According to ML-r2SCAN+rVV10, a-Hf25P21Te54 (at.%) (remark: a learned potential made the glass) has an elastic modulus (E) of 32.2 GPa. At the ML-r2SCAN+rVV10 level, amorphous Sb56Y29Sn8Si7 oxide (remark: a learned potential made the glass) shows an elastic modulus (E) of 95 GPa.